Surrogate-model predictions

- theta-aluminum(III) oxide in C2/m, No. 12, Li–Zn defect pair (LiAl–ZnAl): surrogate HSE06 (remark: shallow levels aren't counted) transition level above valence band (-1/-2) 1.68 eV
- elemental silicon, C–Ni defect pair (Cᵢ–Niᵢ): ML-HSE06 binding energy (positive if they attract) (C_i(+1) + Ni_i(0) → C_i–Ni_i(+1)) 0.73 eV
- baddeleyite (zirconium(IV) oxide), Sc–W defect pair (ScZr–WZr): estimated HSE06 binding energy (positive if they attract) (Sc_Zr(-1) + W_Zr(+1) → Sc_Zr–W_Zr(0)) 0.31 eV
- gallium(III) antimonide, Be–C defect pair (Be_Ga–Cᵢ): surrogate HSE06 binding energy (positive if they attract) (Be_Ga(-1) + C_i(+2) → Be_Ga–C_i(+1)) 1.05 eV
- B4 zinc monoxide, complex of a silver-on-zinc substitution and a boron-on-zinc substitution: surrogate HSE06 (remark: shallow levels aren't counted) transition level above valence band (+1/0) 0.84 eV
- gallium monophosphide, Geᵢ diffusion, -2 charge state: surrogate r2SCAN migration barrier 1 eV
- 4H-carborundum in P6₃mc, No. 186, Ge–Mo defect pair (GeSi–MoC): surrogate HSE06 (remark: shallow levels aren't counted) transition level above valence band (0/-1) 3.11 eV
- CoSi2 in Fm-3m, In migration by the vacancy mechanism, fluorite-type, on Si's site, paired with a vacancy of Si: ML-r2SCAN migration barrier 2.46 eV
- indium gallium zinc oxide in P2/m, No. 10, Al–Ta defect pair (AlIn–TaZn), ordered alloy: ML-HSE06 (remark: shallow levels aren't counted) transition level above valence band (+3/+2) 2.43 eV
- monoclinic gallium sesquioxide, K–Ni defect pair (Kᵢ–Niᵢ): ML-HSE06 binding energy (positive if they attract) (K_i(+1) + Ni_i(+2) → K_i–Ni_i(+3)) -0.64 eV
- aluminium nitride, As–Si defect pair (AsN–SiAl): ML-estimated HSE06 (remark: shallow levels aren't counted) transition level above valence band (+3/+2) 0.07 eV
- germanium, S–Ni defect pair (S_Ge–Niᵢ): ML-estimated HSE06 binding energy (positive if they attract) (between neutral defects) 0.46 eV
- cubic boron monoarsenide, O–Co defect pair (O_As–Coᵢ): ML-estimated HSE06 (remark: shallow levels aren't counted) transition level above valence band (0/-1) 1.79 eV
- argutite (germanium(IV) oxide), La–Li defect pair (La_Ge–Liᵢ): ML-estimated HSE06 (remark: shallow levels aren't counted) transition level above valence band (+1/0) 0.59 eV
- β-trisilicon tetranitride, Ga–Si defect pair (GaSi–SiN): surrogate HSE06 binding energy (positive if they attract) (Ga_Si(0) + Si_N(+1) → Ga_Si–Si_N(+1)) 2.18 eV
- zircon-type hafnium(IV) silicate, migration of the As_O–V_O pair, -1 charge state: surrogate r2SCAN migration barrier 3.92 eV
- gallium mononitride, As–N defect pair (As_Ga–Nᵢ): ML-HSE06 binding energy (positive if they attract) (As_Ga(+1) + N_i(0) → As_Ga–N_i(+1)) 2.19 eV
- anatase titanium(IV) oxide, Al–Re defect pair (AlTi–ReTi): ML-HSE06 (remark: shallow levels aren't counted) transition level above valence band (0/-1) 3.62 eV
- HfO2 in P21/c, Fe migration by the interstitial mechanism, monoclinic, charge +3: ML-estimated HSE06 migration barrier 3.34 eV
- zinc monoselenide, Mg–Zn defect pair (Mg_Zn–Znᵢ): surrogate HSE06 (remark: shallow levels aren't counted) transition level above valence band (+2/0) 2.03 eV
- MgO in Fm-3m, Hf on Mg's site next to interstitial H: ML-estimated HSE06 (remark: shallow levels aren't counted) transition level above valence band (+1/0) 5.91 eV
- zinc-blende GaAs in F-43m, Te on As's site next to interstitial Co: surrogate HSE06 (remark: shallow levels aren't counted) transition level above valence band (+2/0) 1.28 eV
- low quartz (silicon(IV) oxide), N–N defect pair (N_O–Nᵢ): ML-estimated HSE06 (remark: shallow levels aren't counted) transition level above valence band (+1/0) 2.74 eV
- hexagonal lanthanum sesquioxide, migration of the Se_O–V_O pair, +2 charge state: estimated r2SCAN migration barrier 1.83 eV
- hafnium zirconate in Pc, No. 7, Al–Si defect pair (AlZr–SiZr), ordered alloy: surrogate HSE06 binding energy (positive if they attract) (between neutral defects) 0.71 eV
- bixbyite In2O3 in Ia-3, Ca on In's site next to interstitial Mn: estimated HSE06 (remark: shallow levels aren't counted) transition level above valence band (+2/+1) 1.78 eV
- red copper oxide in Pn3̄m, No. 224, Ge–O defect pair (Ge_Cu–Oᵢ): surrogate HSE06 binding energy (positive if they attract) (Ge_Cu(+1) + O_i(-1) → Ge_Cu–O_i(0)) 1.11 eV
- molybdenite (moly disulfide) in P6₃/mmc, No. 194, Al–Ca defect pair (AlMo–CaMo): ML-predicted HSE06 (remark: shallow levels aren't counted) transition level below conduction band (-1/-2) 0.87 eV
- zinc-blende SiGe in F4̄3m, No. 216, Mg–O defect pair (Mg_Si–Oᵢ), ordered alloy: estimated HSE06 binding energy (positive if they attract) (Fermi level at the conduction band's bottom) 0.24 eV
- ZrSiO4 in I41/amd, Mo on Zr's site next to interstitial vanadium (V, which isn't a vacancy): estimated HSE06 binding energy (positive if they attract) (between neutral defects) 1.65 eV
- antiferrodistortive strontium titanium trioxide, Ba–Ca defect pair (BaTi–CaTi): ML-HSE06 binding energy (positive if they attract) (between neutral defects) 0.62 eV
- Si2N2O in Cmc21, Mn migration by the interstitial mechanism, orthorhombic, charge +3: surrogate r2SCAN migration barrier 0.64 eV